crystal	symmetry	system	theory	remark	result
interface between Pt7Cu and ZnO(0001)	-	-	ML-r2SCAN with HSE06 band edges	this method failed a lab check	ΦBn 1.01 eV
TaON	C2/m	N-on-O antisite defect (N_O), at the chemical potential limit most favorable to the defect	ML-r2SCAN with HSE06 band edges	further charges may be stable	defect formation enthalpy with the Fermi energy at midgap 1.18 eV
RuO2(110)–1L ZrS2 interface	-	-	ML-r2SCAN+rVV10 with HSE06 band edges	this method failed a lab check	ΦBn 0.60 eV
Mg6PtIn	Pm-3	-	ML-r2SCAN	-	elastic shear modulus 28.9 GPa
Ba8AlSb4Pd4	C2221	-	ML-r2SCAN	-	elastic shear modulus 16.6 GPa
FeGeF7	Pnnm	-	ML-r2SCAN+U and HSE06	-	optical permittivity ε_opt 2.27
TlAu4Sb3	P4/mmm	(001) surface	ML-r2SCAN	-	surface energy γ 0.31 J/m2
GaP	P63mc	Sn on Ga's site, in the growth that favours it most	ML-r2SCAN with HSE06 band edges	further charges may be stable	defect formation enthalpy with the Fermi energy at midgap 0.53 eV
Ce3Ga2TeP3S14	P21/m	at 300 K	ML-r2SCAN	-	κ_lat without phonon-isotope scattering 0.95 W/mK
amorphous B70P20Ca10 oxide	-	-	ML-r2SCAN	a learned potential made the glass	DC dielectric constant 4.78
Zn4Ga5	I4/mmm	-	ML-r2SCAN	-	predicted bandgap 0.00 eV
Sr2Pd2Ti	C2/c	-	ML-r2SCAN	-	predicted bandgap 0.00 eV